Estimated by a model fitted to DFT

| Formula | Symmetry | Case | Functional | Remark | Result |
|---|---|---|---|---|---|
| beta-gallia | C2/m, no. 12 | niobium-on-gallium substitution paired with a tellurium-on-oxygen substitution | surrogate DFT-HSE06 | - | pair binding energy for E<sub>F</sub> = E<sub>v</sub> + E<sub>g</sub>/2 (positive means attraction) 0.11 eV |
| c-indium sesquioxide | - | beryllium-on-indium substitution paired with a rhenium-on-indium substitution | ML-estimated DFT-HSE06 | shallow levels aren't counted | (2+/+) thermodynamic transition level below the conduction band edge 0.31 eV |
| hafnium dioxide | Pca2<sub>1</sub>, no. 29 | niobium-on-hafnium substitution paired with nitrogen at an interstitial site | ML-predicted DFT-HSE06 | shallow levels aren't counted | (−/2−) thermodynamic transition level below the conduction band edge 1.41 eV |
| rhombohedral perovskite lanthanum aluminum oxide | - | indium-on-aluminum substitution paired with a scandium-on-lanthanum substitution | ML-predicted DFT-HSE06 | shallow levels aren't counted | (+/0) thermodynamic transition level above the valence band edge 0.31 eV |
| 4H-carborundum | - | chlorine-on-carbon substitution paired with interstitial silicon | surrogate DFT-HSE06 | shallow levels aren't counted | (0/−) thermodynamic transition level below the conduction band edge 0.13 eV |
| tungstenite (tungsten disulphide) | P6<sub>3</sub>/mmc, no. 194 | beryllium-on-tungsten substitution paired with a carbon-on-sulfur substitution | ML-estimated DFT-HSE06 | shallow levels aren't counted | (−/2−) thermodynamic transition level above the valence band edge 0.86 eV |
| cubic zinc(II) selenide | - | arsenic-on-zinc substitution paired with a beryllium-on-zinc substitution | ML-predicted DFT-HSE06 | - | pair binding energy for neutral defects (positive means attraction) 0.17 eV |
| diamond-cubic carbon | - | nickel interstitial migration, q = +2 | surrogate DFT-r2SCAN | - | migration barrier 1.11 eV |
| Cu2O | Pn-3m | Li on Cu's site next to N on O's site | ML-predicted DFT-HSE06 | shallow levels aren't counted | (0/−) thermodynamic transition level above the valence band edge 0.96 eV |
| sphalerite (zinc(II) sulfide) | - | aluminum-on-zinc substitution paired with an arsenic-on-sulfur substitution | ML-predicted DFT-HSE06 | shallow levels aren't counted | (+/0) thermodynamic transition level above the valence band edge 0.32 eV |
| zincblende SiGe | F-43m, no. 216 | bismuth-on-silicon substitution paired with a carbon-on-silicon substitution, ordered mixed crystal | surrogate DFT-HSE06 | - | pair binding energy for Bi<sub>Si</sub><sup>-</sup> + C<sub>Si</sub><sup>0</sup> → (Bi<sub>Si</sub>–C<sub>Si</sub>)<sup>-</sup> (positive means attraction) 0.32 eV |
| zincblende cadmium(II) telluride | - | lanthanum-on-cadmium substitution paired with chromium at an interstitial site | surrogate DFT-HSE06 | shallow levels aren't counted | (2+/+) thermodynamic transition level below the conduction band edge 0.9 eV |
| corundum aluminium oxide | - | tungsten interstitial migration, q = +4 | estimated DFT-r2SCAN | - | migration barrier 4.01 eV |
| cubic boron nitride | - | phosphorus-on-nitrogen substitution paired with fluorine at an interstitial site | surrogate DFT-HSE06 | - | pair binding energy for P<sub>N</sub><sup>+</sup> + F<sub>i</sub><sup>+</sup> → (P<sub>N</sub>–F<sub>i</sub>)<sup>2+</sup> (positive means attraction) 2.24 eV |
| wurtzite GaN | P63mc | Ga on N's site next to Li on Ga's site | ML-predicted DFT-HSE06 | shallow levels aren't counted | (−/2−) thermodynamic transition level above the valence band edge 3.13 eV |
| wurtzite ZnO | P63mc | interstitial Li next to interstitial Zn | ML-predicted DFT-HSE06 | shallow levels aren't counted | (3+/+) thermodynamic transition level above the valence band edge 2.28 eV |